Estimated by a model fitted to DFT

According to estimated r2SCAN, Ru atom at an interstitial site with charge +3 in ZrO2 (space group P21/c) (monoclinic) has a migration barrier of 3.06 eV.
At the ML-r2SCAN level, Cu_int^0 in 4H-SiC shows a long-range migration barrier of 1.2 eV.
At the ML-r2SCAN level, Ni_Ge bound to a nearest-neighbour Ge vacancy [+2] in Ge (space group Fd-3m) (diamond-cubic) shows a migration energy of 1.22 eV.